formula  theory  Φ$_{Bn}$ [eV]
Zn(0001)/LiF(001)  ML-r2SCAN+rVV10 with HSE06 band edges  5.94
Pd(111) on MgTiO3(10−14) (ilmenite structure)  ML-r2SCAN+rVV10 with HSE06 band edges  1.75
V(110)/BeAl$_2$O$_4$(101)  ML-r2SCAN+rVV10 with HSE06 band edges  3.84
Sn(100)/BaO(001)  ML-r2SCAN+rVV10 with HSE06 band edges  0.98